{"formula": "melt-quenched amorphous Si0.33Mg0.23B0.22Al0.22O1.55", "xc": "ML-r²SCAN", "remark": "a learned potential made the glass", "static dielectric constant": 5.90}